ML-r²SCAN predicts that Ba5In9 (space group P-6) has a plasma frequency of 1.9 eV.
ML-r2SCAN+rVV10 gives KB4N4 (space group R-3m) a plasma frequency of 3.0 eV.
ML-r2SCAN+rVV10 predicts that Sc7SbS5 (space group Cmcm) has a plasma frequency of 2.3 eV.
ML-r²SCAN predicts that Zr2NbB6 (space group P6/mmm) has a plasma frequency of 6.3 eV.